Machine-learning estimates, not calculations

With ML-r2SCAN+rVV10, we obtain for rhombohedral Ba2BiSbO6 (11-20) with a chalcopyrite MgGeP2 (001) overlayer a work of separation W_sep of 1.1 J/m2. Calculations on the Cr (110)/Sr-ended SrZrO3 (101) (orthorhombic perovskite type) interface with ML-r2SCAN+rVV10 (remark: this method failed a lab check: a work of adhesion's change between two substrates) yield a work of separation W_sep of 1.6 J/m2.